Estimates for ideal, clean interfaces

1. CaI₂(0001) on AgCuS(001): surrogate r2SCAN+rVV10 work of separation 0.23 J/m²
2. R-3m NaTmS2(10-14) on Fm-3m SrSe(100): surrogate r2SCAN+rVV10 work of separation 0.51 J/m²
3. Ra(110) on Hf₅Te₄(100): surrogate r2SCAN+rVV10 work of separation 0.66 J/m²
4. HfRu(110) on Ni₃Si(110): surrogate r2SCAN+rVV10 work of separation 4.5 J/m²
5. Fm-3m NbC(100) on P63/mmc La(0001): surrogate r2SCAN+rVV10 work of separation 2.47 J/m²
6. CoSi₂(110) on NdB₆(111): surrogate r2SCAN+rVV10 work of separation 2.14 J/m²
7. Pd(111) on NbGe₂(101̄0): surrogate r2SCAN+rVV10 work of separation 3.75 J/m²
8. Fd-3m NdMg2(100) on Fm-3m ZrC(100): surrogate r2SCAN+rVV10 work of separation 1.91 J/m²